Learned estimates of DFT results for materials that may not exist (not simulated directly)

ML-r2SCAN meta-GGA gives VNbGaC (space group R-3m, #166) a bulk modulus B of 181 GPa. ML-r²SCAN+U gives SnGePdO6 (space group P321) a bulk modulus B of 220 GPa. ML-r2SCAN meta-GGA predicts that Y6Fe10B12Ru5 (space group Immm, #71) has a bulk modulus B of 165 GPa. ML-r2SCAN meta-GGA gives Zr6MnAl3ZnS5 (space group P-31c, #163) a bulk modulus B of 104 GPa. ML-r²SCAN+rVV10 gives Bi2Ge2Se5 (space group P-3m1, #164) a bulk modulus B of 36 GPa. ML-r2SCAN meta-GGA gives Fe4Cu6Pd25Au10 (space group I4mm) a bulk modulus B of 175 GPa. ML-r2SCAN meta-GGA gives TiNb3Ge2C2 (space group P3m1, #156) a bulk modulus B of 192 GPa. ML-r2SCAN meta-GGA predicts that SrCa2MgLa4 (space group R-3m, #166) has a bulk modulus B of 20 GPa. ML-r2SCAN meta-GGA gives SrAg2BS4 (space group I-42m, #121) a bulk modulus B of 64 GPa. ML-r2SCAN meta-GGA predicts that Sr3Ga2O6 (space group P21/c) has a bulk modulus B of 76 GPa. ML-r2SCAN meta-GGA predicts that Y5Nb2O12 (space group C2/m, #12) has a bulk modulus B of 164 GPa. ML-r²SCAN+U gives MgMo4V2O10 (space group P1, #1) a bulk modulus B of 162 GPa. ML-r2SCAN meta-GGA gives KGdP4WO15 (space group Cm) a bulk modulus B of 42 GPa. ML-r2SCAN meta-GGA gives Sc6P5S (space group C2/m, #12) a bulk modulus B of 104 GPa. ML-r2SCAN meta-GGA gives Zn4InAs2P (space group R-3m, #166) a bulk modulus B of 58 GPa. ML-r2SCAN meta-GGA predicts that Ca2LaMg8Tl2Ga3 (space group R3m, #160) has a bulk modulus B of 44 GPa.